Surrogate-model predictions

Q: What does estimated r²SCAN+rVV10 give for AgGaTe₂(110) covered by SnO₂(101)?
A: The separation work is 0.73 J/m².

Task: estimate the estimated r²SCAN+rVV10 result for KCl(100) covered by CoSn(101̄0) (remark: this method failed a lab check: work of separation).
Answer: separation work 0.37 J/m²

Q: What does estimated r²SCAN+rVV10 give for GaP(111)B covered by AcCl₃(101̄0)?
A: The separation work is 0.21 J/m².

Q: What does estimated r²SCAN+rVV10 give for NbRh₃(110) covered by Ti(101̄1)?
A: The separation work is 5.58 J/m².

Q: What does estimated r²SCAN+rVV10 give for ferroelectric orthorhombic ZrO₂(100) covered by In(110) (remark: this method failed a lab check: work of separation)?
A: The separation work is 0.42 J/m².

Q: What does estimated r²SCAN+rVV10 give for Cmmm Nb5B6(010) on Fd-3m Si(111) (remark: this method failed a lab check: work of separation)?
A: The separation work is 3.94 J/m².

Task: estimate the estimated r²SCAN+rVV10 result for Ba₂In₂O₅(100) covered by NdCd(100) (remark: this method failed a lab check: work of separation).
Answer: separation work 4.29 J/m²

Task: estimate the estimated r²SCAN+rVV10 result for BiInO₃(100) covered by VB(111) (remark: this method failed a lab check: work of separation).
Answer: separation work 2.13 J/m²